PtS2 monolayer/Ti3C2Cl2 | ML-r²SCAN+rVV10 | unrelaxed work of adhesion 0.23 J/m^2
BiOI monolayer/Pt (111) | ML-r²SCAN+rVV10 | unrelaxed work of adhesion 0.61 J/m^2